Estimated by a model fitted to DFT

Crystal, Method, Remark, Result
Ba(110) on V2C(110) (ζ-Fe2N structure), ML-estimated r2SCAN+rVV10, "this method has passed no lab check, and failed one on pairs that react", interface separation energy 1.98 J/m²
titanium aluminide (101)/magnesium oxide (110) (rock salt type) interface, ML-estimated r2SCAN+rVV10, this method failed a lab check: a work of adhesion's change between two substrates, interface separation energy 1.92 J/m²
aluminum diboride (0001)/titanium(10-10) interface, ML-estimated r2SCAN+rVV10, -, work of separation per unit area 5.94 J/m²
P6/mmm YCu5(0001) on Pmmn Cu3Al(001), ML-estimated r2SCAN+rVV10, -, work of separation per unit area 3.34 J/m²
calcium(111)/rhodium silicide (001) (FeSi type) interface, ML-estimated r2SCAN+rVV10, "this method has passed no lab check, and failed one on pairs that react", interface separation energy 2.57 J/m²
dititanium nitride (110)/germanium(111) interface, ML-estimated r2SCAN+rVV10, this method failed a lab check: work of separation, work of separation per unit area 3.59 J/m²
iridium oxide (100)/lutetium orthovanadate (100) interface, ML-estimated r2SCAN+rVV10, this method failed a lab check: work of separation, work of separation per unit area 1.01 J/m²
Pd7Se2(10-1)/gold(111) interface, ML-estimated r2SCAN+rVV10, -, work of separation per unit area 2.18 J/m²
Pm-3m CsPbF3(110) on F-43m GaP(110), ML-estimated r2SCAN+rVV10, -, work of separation per unit area 0.53 J/m²
titanium(0001)/HfW2(111) interface, ML-estimated r2SCAN+rVV10, -, work of separation per unit area 5.75 J/m²
yttrium monoselenide (100)/magnesium aluminate (100) interface, ML-estimated r2SCAN+rVV10, this method failed a lab check: work of separation, work of separation per unit area 1.94 J/m²
zirconium trialuminide (101)/thallium bromide (110) interface, ML-estimated r2SCAN+rVV10, this method failed a lab check: work of separation, work of separation per unit area 0.88 J/m²
cobalt aluminide (110)/NdPt2(100) interface, ML-estimated r2SCAN+rVV10, -, work of separation per unit area 3.23 J/m²
titanium(10-11)/Ir2Si(100) interface, ML-estimated r2SCAN+rVV10, -, work of separation per unit area 6.35 J/m²
gallium(010)/titanium nitride (001) (rock salt type) interface, ML-estimated r2SCAN+rVV10, "this method has passed no lab check, and failed one on pairs that react", interface separation energy 1.24 J/m²
actinium(111)/ScPt3(110) interface, ML-estimated r2SCAN+rVV10, -, work of separation per unit area 4.25 J/m²